Source of all values: a machine-learned model estimating the named method's output, not calculations or measurements. Some random noise has been added.

Note that the estimated HSE binding energy of the complex (isolated defects minus complex) for neutral defects for the (Ni_i + C_Si) complex in zincblende Si0.5Ge0.5 (alloy with ordered site occupancy) is about 0.4 eV.
The entry for the complex formed when an interstitial W atom joins a vacant site bordered by three As in substitutional positions in diamond cubic silicon records the estimated HSE trap binding energy (last interstitial only, all species neutral, positive if trapped) as 2.0 eV.
This section concerns a nearest-neighbor Sc_i–Cu_Si pair in zinc-blende SiGe (#216, chemically ordered alloy), whose binding energy Eb for neutral defects (positive = bound) in estimated HSE is 2.82 eV.
Within estimated HSE, the binding energy (positive if they attract) (between neutral defects) for a Ta–Fe defect pair (Ta<sub>i</sub>–Fe<sub>i</sub>) in zinc-blende Si<sub>0.5</sub>Ge<sub>0.5</sub> (compositionally ordered alloy) comes to about 1.42 eV.
In the case of an interstitial Na atom attached to a vacancy with four Ga on neighbouring lattice sites in diamond-cubic germanium (Fd-3m, No. 227) (remark: all defects neutral), the interstitial-to-cluster binding energy from estimated HSE is 1.41 eV.
For the hafnium-lithium pair (Hf_Ge–Li_i) in α-Ge, we find the estimated HSE E_b (energy released on pairing) for neutral pair from neutral constituents to be 1.43 eV.
The Eb for neutral pair from neutral constituents (energy released on pairing) for a defect pair of barium substituting for silicon and an interstitial zinc atom in zincblende Si0.5Ge0.5 (ordered alloy structure), according to estimated HSE, is about 2.7 eV.
[estimated HSE] The pairing energy (neutral defects, isolated defects minus complex) for Na at an interstitial site paired with a substitutional F atom in silicon-I is 1.8 eV.
